# Learned estimates of DFT results for possibly hypothetical materials

When Li9Y8Al16Pt3 (space group P2) is calculated with ML-r2SCAN meta-GGA, the real relative permittivity (n² − k²) at 633 nm is -1.6.
When orthorhombic Rh$_5$GaB$_2$ (space group Immm) is calculated with ML-r2SCAN meta-GGA, the real relative permittivity (n² − k²) at 633 nm is -5.9.
When triclinic Mg$_2$Rh$_3$Ga$_2$ (space group P1) is calculated with ML-r2SCAN meta-GGA, the real relative permittivity (n² − k²) at 633 nm is -3.8.
We ran ML-r2SCAN meta-GGA on Y2GaSn2 (space group C2/m) and found that its real relative permittivity (n² − k²) at 633 nm is 5.2.
We ran ML-r2SCAN meta-GGA on orthorhombic W$_2$Ni$_6$P$_3$ (space group Pmmn) and found that its real relative permittivity (n² − k²) at 633 nm is 2.4.
We ran ML-r2SCAN meta-GGA on hexagonal Ca$_6$Nd$_2$Zr$_3$Zn$_3$Ga$_2$ (space group P6/mmm) and found that its real relative permittivity (n² − k²) at 633 nm is -4.6.
We ran ML-r2SCAN meta-GGA on orthorhombic BaSr$_4$Co$_4$Ag$_4$As$_4$ (space group Immm) and found that its real relative permittivity (n² − k²) at 633 nm is 2.5.
We ran ML-r2SCAN meta-GGA on hexagonal Zr$_2$Ti$_3$CdCu$_6$Se$_{10}$ (space group P$\bar{6}$m2) and found that its real relative permittivity (n² − k²) at 633 nm is 7.3.
We ran ML-r2SCAN meta-GGA on MnMgNi2 (space group P4/mmm) and found that its real relative permittivity (n² − k²) at 633 nm is -4.9.
When orthorhombic V$_3$Ag (space group Immm) is calculated with ML-r2SCAN meta-GGA, the real relative permittivity (n² − k²) at 633 nm is -1.4.
When hexagonal ordered Ba$_{0.5}$Sr$_{0.5}$Cu (space group P6$_3$mc) is calculated with ML-r2SCAN meta-GGA, the real relative permittivity (n² − k²) at 633 nm is -9.5.
When YScCu4 (space group P4/mmm) is calculated with ML-r2SCAN meta-GGA, the real relative permittivity (n² − k²) at 633 nm is 0.4.
We ran ML-r2SCAN meta-GGA on monoclinic Sn$_8$C$_4$O$_3$ (space group C2/m) and found that its real relative permittivity (n² − k²) at 633 nm is 4.9.
When monoclinic CaAg$_3$Ga$_3$ (space group P2$_1$/m) is calculated with ML-r2SCAN meta-GGA, the real relative permittivity (n² − k²) at 633 nm is -13.2.
When La2ScTa2 (space group C2/m) is calculated with ML-r2SCAN meta-GGA, the real relative permittivity (n² − k²) at 633 nm is -5.6.
When Sr2In3Bi2 (space group Fmmm) is calculated with ML-r2SCAN+rVV10, the real relative permittivity (n² − k²) at 633 nm is -7.1.
We ran ML-r2SCAN meta-GGA on tetragonal PrPdGa$_2$ (space group I4mm) and found that its real relative permittivity (n² − k²) at 633 nm is -5.4.
When orthorhombic Zr$_2$Sc$_2$GaC$_2$ (space group Cmcm) is calculated with ML-r2SCAN meta-GGA, the real relative permittivity (n² − k²) at 633 nm is 5.9.
When Fe14CoGa (space group Cmmm) is calculated with ML-r2SCAN meta-GGA, the real relative permittivity (n² − k²) at 633 nm is -3.1.
We ran ML-r2SCAN meta-GGA on tetragonal Zr$_2$MnFe (space group P4/mmm) and found that its real relative permittivity (n² − k²) at 633 nm is -0.3.
When tetragonal Co$_4$Cu$_3$Si (space group P4/mmm) is calculated with ML-r2SCAN meta-GGA, the real relative permittivity (n² − k²) at 633 nm is -6.8.
We ran ML-r2SCAN meta-GGA on CuRuO4 (space group I41md) and found that its real relative permittivity (n² − k²) at 633 nm is 0.9.
We ran ML-r2SCAN meta-GGA on rhombohedral Sr$_2$Pb$_{15}$Ni$_2$ (space group R$\bar{3}$m) and found that its real relative permittivity (n² − k²) at 633 nm is -14.6.
When hexagonal Th$_5$Ge$_3$C (space group P6$_3$/mcm) is calculated with ML-r2SCAN meta-GGA, the real relative permittivity (n² − k²) at 633 nm is 7.7.